* Cu1 Hf4 Ir1 (P4/mmm): ML-r2SCAN meta-GGA rigidity modulus 67 GPa
* Cd1 O4 Pt2 Si1 (Pc): ML-r2SCAN meta-GGA rigidity modulus 43 GPa
* amorphous Nb52W48 oxide: ML-r2SCAN+rVV10 (remark: a learned potential made the glass) elastic modulus 43 GPa
* C2 Cu1 Nb4 S1 (P-6m2): ML-r2SCAN meta-GGA formation energy -0.6 eV per atom